Surrogate-model predictions

## molybdenite (MoS2) [P63/mmc], complex of Zn on the Mo sublattice and Ti substituting for Mo at nearest-neighbour separation
estimated HSE06 results
association energy for Ti_Mo(-1) + Zn_Mo(0) → Ti_Mo–Zn_Mo(-1): 0.61 eV

## rhombohedral LaAlO3, 1NN complex of substitutional Lu on the La site with Ag occupying one Al site
ML-predicted HSE06 results
complex binding energy, Ag_Al(-1) + Lu_La(0) → Ag_Al–Lu_La(-1): 0.23 eV

## A-La2O3, O vacancy in the first coordination shell of the P-on-La substitution
ML-HSE06 results
fixed-charge binding energy for P_La(-2) + v_O(+1) → P_La–v_O(-1): 1.1 eV

## wurtzite ZnO, Ga on O's site next to P on O's site
ML-predicted HSE06 results
binding energy evaluated at the conduction band's bottom: 0.29 eV

## hexagonal GaN, Nb_Ga substitution next to niobium on the gallium site
estimated HSE06 results
binding energy (positive if they attract) (Fermi level at mid-gap): -0.79 eV

## alpha-Al2O3 [R-3c], N on the O site next to Nb in place of one Al atom
ML-predicted HSE06 results
reaction energy gain for N_O(-1) + Nb_Al(0) → N_O–Nb_Al(-1): 0.24 eV

## CuAu-type InGaAs2, Cu_Ga-Ti_Ga complex, an ordered alloy
estimated HSE06 results
binding energy (Fermi level at the conduction band's bottom): 0.57 eV

## 4H-SiC, As on the Si sublattice paired with Mg at a site normally held by Si at nearest-neighbour distance
estimated HSE06 results
neutral complex dissociation energy: 3 eV

## rutile TiO2, single Sr atom replacing Ti immediately neighbouring one Na atom in an interstitial position
surrogate HSE06 results
E_B (neutral): 2.71 eV

## diamond cubic Si, In on Si's site next to Zn on Si's site
estimated HSE06 results
binding energy of the complex formed via In_Si(0) + Zn_Si(0) → In_Si–Zn_Si(0): 1.47 eV

## sinoite (Si2N2O), substitutional niobium on the silicon sublattice beside a carbon atom occupying a silicon site
estimated HSE06 results
Fermi-level-dependent binding energy at mid-gap: 0.66 eV

## monoclinic HfO2, Fe_Hf substitution paired with O at a Hf site
surrogate HSE06 results
binding energy at E_F = the conduction band's bottom: -0.85 eV

## zinc-blende AlAs, Br_As-Hf_Al complex
ML-HSE06 results
energy released by the reaction Br_As(0) + Hf_Al(0) → Br_As–Hf_Al(0): 0.71 eV

## beta-Si3N4 [P63/m], P_Si-Cr_i pair
surrogate HSE06 results
defect-pair binding energy for P_Si(+1) + Cr_i(0) → P_Si–Cr_i(+1): 0.9 eV

## bixbyite In2O3, Ca on In's site next to Ge on In's site
ML-HSE06 results
binding energy (positive if they attract) (between neutral defects): 2.54 eV

## monoclinic ZrO2, Nb_Zr substitution beside Mn replacing a Zr atom
surrogate HSE06 results
charge-conserving binding energy for Mn_Zr(-2) + Nb_Zr(-1) → Mn_Zr–Nb_Zr(-3): -0.29 eV

## alpha-SnO, Cr interstitial next to a Na atom at an interstitial site
estimated HSE06 results
binding energy at E_F = mid-gap: -0.17 eV

## 2H-WSe2 [P63/mmc], C_i-Co_i pair
ML-estimated HSE06 results
complex binding energy, C_i(+1) + Co_i(+1) → C_i–Co_i(+2): -0.11 eV

## cubic Y2O3 [Ia-3], substitutional iodine on the oxygen sublattice paired with antimony at an yttrium site
ML-predicted HSE06 results
pair binding energy for a Fermi level at the conduction band's bottom: 1.21 eV

## c-BAs, N on As's site next to O on As's site
ML-predicted HSE06 results
binding energy in the neutral charge state: 0.53 eV

## zinc-blende ZnTe, nearest-neighbor pair of a Zn interstitial and an extra, interstitial Na atom
estimated HSE06 results
binding energy (Fermi level at the valence band's top): -0.57 eV

## Hf0.5Zr0.5O2 in hafnia's polar orthorhombic form, with Hf and Zr in alternate (001) planes, Cu interstitial next to W on the Zr sublattice
estimated HSE06 results
binding energy (positive if they attract) (W_Zr(0) + Cu_i(-1) → W_Zr–Cu_i(-1)): 0.86 eV

## w-AlN, first-neighbour pair formed by a single Ti atom replacing Al and In on the Al sublattice
ML-estimated HSE06 results
binding energy (positive if they attract) (In_Al(0) + Ti_Al(0) → In_Al–Ti_Al(0)): 0.03 eV

## HfSiO4 [I41/amd], Nb substituting for Si with substitutional As on the Si site as its nearest neighbour
ML-estimated HSE06 results
Fermi-level-dependent binding energy at the conduction band's bottom: -0.12 eV